Mo3Os on BAs(110) was studied in ML-r2SCAN, where its interfacial energy equals 1.57 J m-2.
the TiCu2Al/gallium nitride (10-10) contact was studied in ML-r2SCAN, where its interfacial energy equals 0.76 J m-2.
Within ML-r2SCAN, the V3Ge/In2AsP (001) contact is found to have an interfacial energy of 0.44 J m-2.
the molybdenum monoboride/α-Ga2O3 (11-20) contact was studied in ML-r2SCAN, where its interfacial energy equals 1.27 J m-2.
Within ML-r2SCAN, the VPt2/c-BN (001) contact is found to have an interfacial energy of 3.81 J m-2.
the copper(II) sulfide/O-terminated diamond (001) contact was studied in ML-r2SCAN, where its interfacial energy equals -0.95 J m-2.
Within ML-r2SCAN, the ZrNi2Si2/silicon (001) contact, with segregated Se is found to have an interfacial energy of 1.16 J m-2.
Within ML-r2SCAN, the Pt3Te4/aluminum nitride (000-1) contact is found to have an interfacial energy of 1.96 J m-2.
the V3Pt/InGaAs2 (110) contact was studied in ML-r2SCAN, where its interfacial energy equals 1.02 J m-2.
the scandium monosilicide/α-Ga2O3 (0001) contact was studied in ML-r2SCAN, where its interfacial energy equals -5.18 J m-2.
Within ML-r2SCAN, the ZrMo2/InGaAs2 (110) contact is found to have an interfacial energy of 0.16 J m-2.
Within ML-r2SCAN, the niobium diboride/indium phosphide (110) contact is found to have an interfacial energy of 1.22 J m-2.
LaNi3 on InP(001) was studied in ML-r2SCAN, where its interfacial energy equals -1.48 J m-2.
the Au3Cu/AlGaN2 (10-10) contact was studied in ML-r2SCAN, where its interfacial energy equals 1.71 J m-2.
Pd2Ge on Ge(110) was studied in ML-r2SCAN, where its interfacial energy equals 0.84 J m-2.
Hf3Rh5 on AlP(001) was studied in ML-r2SCAN, where its interfacial energy equals 0.90 J m-2.
Within ML-r2SCAN, the TaPd3/gallium antimonide (001) contact is found to have an interfacial energy of 0.27 J m-2.
Within ML-r2SCAN, the erbium dihydride/aluminum nitride (000-1) contact is found to have an interfacial energy of 1.75 J m-2.
Within ML-r2SCAN, ZrGe on SiGe(001) is found to have an interfacial energy of 1.23 J m-2.
the tungsten monoboride/silicon (111) contact, with segregated Ge was studied in ML-r2SCAN, where its interfacial energy equals 1.56 J m-2.
TaNi2 on Si(111), with segregated In was studied in ML-r2SCAN, where its interfacial energy equals 0.24 J m-2.
the indium/α-Ga2O3 (0001) contact was studied in ML-r2SCAN, where its interfacial energy equals 0.75 J m-2.
the HfSn/zinc oxide (0001) contact was studied in ML-r2SCAN, where its interfacial energy equals -3.23 J m-2.
the rhenium monosilicide/InAlAs2 (110) contact was studied in ML-r2SCAN, where its interfacial energy equals 1.62 J m-2.